Machine-learned estimates follow: all values approximate what the named method would give, and none is a calculation or measurement. Some random noise has been added.

When interstitial Cu next to interstitial N in α-quartz SiO2 (P3221) is treated with surrogate HSE06, the complex binding energy (neutral pair from neutral constituents, positive = bound) is about 4.4 eV.
If surrogate r²SCAN is used for an extra fluorine atom between lattice sites at the interface of Ti5Si3 on Ge(110) (remark: an idealized interface), the resulting segregation energy is -1.7 eV.
The entry for a film of Sb(0001) on ζ-Fe2N-structured W2C(111) with 1.80 ML of hydrogen at the interface (remark: this method has passed no lab check, and failed one on pairs that react) records the surrogate r²SCAN+rVV10 relaxed work of separation (cost per unit area of detaching the film, with the impurity on the more favourable face) as about 0.3 J/m2.
Note on Mg_Ge–Co_Ge in diamond-cubic Ge: binding energy (neutral defects, positive = bound) with surrogate HSE06 is 1.1 eV.
For a system consisting of the nearest-neighbour configuration of an adsorbed hafnium atom and a single fluorine atom replacing Se in 1L-WSe2, the surrogate HSE06 pair stabilization energy (energy saved by combining two neutral defects into a neutral complex) is 3.6 eV.
Our surrogate HSE06 estimate of the pair binding energy for neutral defects (isolated defects minus complex) for Ag on Si's site next to interstitial Cr in zinc-blende SiGe (F-43m, an ordered alloy) is about 1.88 eV.
The surrogate r²SCAN interfacial segregation energy for the Cr3Si/SiGe(110) heterointerface hosting substitutional gallium on the Si site (remark: an idealized interface) is about -0.3 eV.
Property: work of separation (relaxed separated slabs minus the joined interface, per unit area, with the impurity on its preferred side); system: W(110) on anti-rutile-structured Ti2N(111) with 8.3 sulfur atoms per square nanometre trapped beneath the film (remark: this method has passed no lab check, and failed one on pairs that react); surrogate r²SCAN+rVV10 value: 1.48 J/m2.
Note that the surrogate HSE06 incremental interstitial binding energy for a complex of one vacancy and three Sb on adjoining lattice sites in Ge with one oxygen atom in an interstitial position attached (remark: all defects neutral) is 1.0 eV.
The surrogate r²SCAN+rVV10 number for the impurity-modified work of separation of Sn(100) deposited over carbon at 1/2 monolayer coverage on ZrO2(110) (polar orthorhombic hafnia type) (remark: this method failed a lab check: a work of adhesion's change between two substrates) is 0.55 J/m2.
Here the binding energy (positive if they attract) (between neutral defects) for the P–Al complex (P_Ge–Al_i) in α-Ge is given by surrogate HSE06 as 0.9 eV.
At the surrogate r²SCAN+rVV10 level, the relaxed work of separation for a film of NiAl(110) on MnP-structured NiSi(111) with boron at 3.5 atoms per nm² at the interface (remark: this method has passed no lab check, and failed one on pairs that react) is 3.19 J/m2.
